Properties predicted by machine learning (not first-principles results).

tetragonal Ge3 La1 Zn4 (100) surface in P4/mmm, #123 | ML-r²SCAN | work function: 4.06 eV
Ir₂P/InAlAs₂(110) Schottky junction | ML-r2SCAN with HSE06 band edges (remark: this method failed a lab check) | electron barrier: 0.51 eV
PbZr₀.₇₅Sn₀.₂₅O₃/PbHfO₃ interface, coherently strained to (001)-oriented BaZrO₃ | an ML model of a dielectric-dependent hybrid+SOC (remark: this method failed a lab check) | hole barrier from the first layer into the second: -0.07 eV
Re₃Ta on a ZrO₂ substrate | ML-r²SCAN (remark: a learned potential made the glass; this method failed a lab check) | effective work function: 4.10 eV
monoclinic K4 O5 S1 in P2₁/m, #11 | ML-r²SCAN | electronic permittivity: 2.32
Al0.625Ga0.375As0.75Sb0.25/In0.3125Ga0.6875P on InP(001) | ML-HSE06+SOC (remark: this method failed a lab check) | electron barrier from the first layer into the second: -0.33 eV
monoclinic Ba1 F8 Hg1 Mg2 in Pc, #7, F vacancy | ML-r2SCAN with HSE06 band edges (remark: further charges may be stable) | transition level above valence band (0/-1): 4.44 eV
AlP(110) [F4̄3m] with a NaBiO₃(0001) [R3̄] overlayer | ML-r2SCAN+rVV10 with HSE06 band edges | valence offset (film less substrate): -1.58 eV
monoclinic H16 N12 O6 in C2/c, #15 | ML-r2SCAN+rVV10 | hole mass: 7.9 m_e
CdS0.375Se0.625/In0.5625Al0.4375As on InAs(110) | ML-HSE06+SOC (remark: this method failed a lab check) | electron barrier from the first layer into the second: 0.18 eV
YNi₃/CdZnTe₂(110) Schottky junction | ML-r2SCAN with HSE06 band edges (remark: this method failed a lab check) | electron barrier: 0.22 eV
amorphous zinc silicon oxide (Si/(Zn+Si) = 0.35) | ML-r2SCAN+rVV10 (remark: a learned potential made the glass) | formation energy: -2.19 eV/atom
cubic vanadium (V) in Pm3̄n, #223, dilute Au impurity | ML-r²SCAN | heat of solution from its element: -0.79 eV
rhombohedral Ac6 Hf1 O18 Sr7 in R3̄, #148, O vacancy | ML-DD-RSH-CAM (remark: further charges may be stable) | transition level above valence band (0/-1): 5.94 eV
Zr₂Ni(101) [I4/mcm] covered by Ca₂PI(0001) [R3̄m] | ML-r2SCAN+rVV10 (remark: this method failed a lab check) | work of separation: 0.92 J/m²
triclinic Ca6 In1 Ni1 in P1̄, #2 | ML-r²SCAN | estimated band gap: 0.00 eV
SiGe (Ge content 28.125%)/Ge interface, coherently strained to (110)-oriented GaAs | ML-HSE06+SOC (remark: this method failed a lab check) | electron barrier from the first layer into the second: 0.29 eV
Co(O) alloy at 450 K | ML-r²SCAN | free energy of segregation to grain boundaries: -1.05 eV
hexagonal Ca1 Cr4 Zn2 in P6₃/mmc, #194 | ML-r²SCAN | plasma frequency: 2.38 eV
MgH₂(100) [P4₂/mnm] covered by Fe₃Si(110) [Fm3̄m] | ML-r2SCAN+rVV10 (remark: this method failed a lab check) | work of separation: 1.68 J/m²
monoclinic nickel molybdate (NiMoO₄) in P2/c, #13, neutral Mo vacancy, Mo-rich | ML-r2SCAN+U | formation energy: 12.00 eV
HCsS in Pnma, neutral Cs vacancy, Cs-rich | ML-r2SCAN+rVV10 | formation energy: 3.91 eV
tetragonal Al4 Cl3 I3 P2 in I4̄, #82 | ML-PBE0 | estimated band gap: 4.25 eV
tetragonal Mg4 Rh3 Zn1 in I4/mmm, #139 | ML-r²SCAN | plasma frequency: 4.98 eV
phenakite-type lithium zinc vanadate | ML-HSE06 | estimated band gap: 5.07 eV
LaRu2SbN in Cmcm | ML-r²SCAN | formation energy: -0.64 eV/atom
amorphous Si34Zn34Ga32 oxide | ML-r²SCAN (remark: a learned potential made the glass) | static dielectric constant: 8.5
tetragonal Cd1 Hg2 S4 Zn1 in I4̄2m, #121, H in an interstitial position | ML-r2SCAN with HSE06 band edges (remark: further charges may be stable) | transition level above valence band (+1/0): 1.36 eV
MgZnO (Mg content 31.25%)/In₀.₁₂₅Al₀.₅Ga₀.₃₇₅N interface, coherently strained to (0001)-oriented Al₀.₃₁₂₅Ga₀.₆₈₇₅N | ML-HSE06+SOC (remark: this method failed a lab check) | hole barrier from the first layer into the second: 0.01 eV
orthorhombic Ca1 O2 Sn1 in Cmcm, #63 | ML-r²SCAN (remark: without LO-TO splitting) | highest zone-center phonon frequency: 598 cm-1
half-Heusler TiFeSb (100) surface | ML-r²SCAN | surface energy: 1.54 J/m2
Ta(Bi) alloy at 500 K | ML-r²SCAN | free energy of segregation to grain boundaries: -0.75 eV